Surrogate-model predictions for possibly hypothetical materials (not simulated directly).

compound & symmetry & theory & predicted band gap [eV] \\
\hline
Y$_{3}$MgONSe$_{3}$ & #11 & ML-r2SCAN+rVV10 & 2.02 \\